Machine-learning estimates, not calculations

| formula | method | remark | result |
|---|---|---|---|
| Fm-3m Pt(110) on I-42d CdSnAs2(110) | ML-r2SCAN+rVV10 | this method failed a lab check: work of separation | work of separation per unit area 3 J/m2 |
| cubic CoAl(110) with an orthorhombic HfSi(001) overlayer | ML-r2SCAN+rVV10 | - | work of separation per unit area 3.1 J/m2 |
| Hf(0001) on CoSi$_2$(110) | ML-r2SCAN+rVV10 | this method has passed no lab check, and failed one on pairs that react | interface separation energy 4.5 J/m2 |
| rhombohedral Ca$_2$AsI(10$\bar{1}$4) with a tetragonal YSi$_2$(001) overlayer | ML-r2SCAN+rVV10 | this method failed a lab check: work of separation | work of separation per unit area 0.7 J/m2 |
| C15 YNi$_2$(111) with a C15 PrMg$_2$(100) overlayer | ML-r2SCAN+rVV10 | - | work of separation per unit area 2.6 J/m2 |
| trigonal MgBr$_2$(0001) with a tetragonal Mn$_2$Au(001) overlayer | ML-r2SCAN+rVV10 | this method failed a lab check: work of separation | work of separation per unit area 0.3 J/m2 |
| Pm-3m YB6(110) on R-3m BaTiF6(01-12) | ML-r2SCAN+rVV10 | this method failed a lab check: work of separation | work of separation per unit area 1.1 J/m2 |
| chalcopyrite-type CuPN$_2$(101) with a TaN(11$\bar{2}$0) (P$\bar{6}$2m) overlayer | ML-r2SCAN+rVV10 | this method failed a lab check: work of separation | work of separation per unit area 1.4 J/m2 |
| Cmcm HfTe5(010) on P-3m1 SrMg2Bi2(0001) | ML-r2SCAN+rVV10 | this method failed a lab check: work of separation | work of separation per unit area 0.4 J/m2 |
| orthorhombic La$_3$TaO$_7$(100) with a rock-salt KF(100) overlayer | ML-r2SCAN+rVV10 | - | work of separation per unit area 0.6 J/m2 |
| hexagonal BaAg$_5$(11$\bar{2}$1) with a cubic MgAg(100) overlayer | ML-r2SCAN+rVV10 | - | work of separation per unit area 1.8 J/m2 |
| cubic Rb$_2$Se(110) with a rhombohedral CaCN$_2$(11$\bar{2}$0) overlayer | ML-r2SCAN+rVV10 | - | work of separation per unit area 0.7 J/m2 |
| I4/m Ti4O5(101) on R-3m YOF(01-12) | ML-r2SCAN+rVV10 | this method failed a lab check: work of separation | work of separation per unit area 1.9 J/m2 |
| tetragonal CuAu(101) with a CsCl-type PrHg(100) overlayer | ML-r2SCAN+rVV10 | - | work of separation per unit area 2.6 J/m2 |
| zircon-type TbVO$_4$(110) with an orthorhombic PtSi(100) overlayer | ML-r2SCAN+rVV10 | this method failed a lab check: work of separation | work of separation per unit area 1.4 J/m2 |
| cubic BeS(110) with a trigonal Ag$_2$F(10$\bar{1}$0) overlayer | ML-r2SCAN+rVV10 | this method failed a lab check: work of separation | work of separation per unit area 1.1 J/m2 |
| hexagonal SrPd$_5$(11$\bar{2}$1) with a β-Ta$_2$N(0001) overlayer | ML-r2SCAN+rVV10 | - | work of separation per unit area 4.5 J/m2 |
| P63/mmc Cd(0001) on F-43m SiC(111)B | ML-r2SCAN+rVV10 | this method failed a lab check: work of separation | work of separation per unit area 2.1 J/m2 |
| P63/mmc RhTe(10-10) on Pm-3m ZrIr3(110) | ML-r2SCAN+rVV10 | - | work of separation per unit area 2.9 J/m2 |
| Pmmn Cu3Sn(001) on I41md TaAs(101) | ML-r2SCAN+rVV10 | - | work of separation per unit area 2.1 J/m2 |
| anti-Ruddlesden-Popper Ca$_4$P$_2$O(001) with a cubic BaSnO$_3$(100) overlayer | ML-r2SCAN+rVV10 | - | work of separation per unit area 1.7 J/m2 |
| Sn(100) on corundum-structured Al$_2$O$_3$(11$\bar{2}$0) | ML-r2SCAN+rVV10 | this method failed a lab check: a work of adhesion's change between two substrates | interface separation energy 0.6 J/m2 |
| cubic YMg(110) with a tetragonal Pd$_4$Se(100) overlayer | ML-r2SCAN+rVV10 | - | work of separation per unit area 4.1 J/m2 |
| cubic BaO(100) with a tetragonal Zr$_3$Ge(100) overlayer | ML-r2SCAN+rVV10 | this method failed a lab check: work of separation | work of separation per unit area 1.8 J/m2 |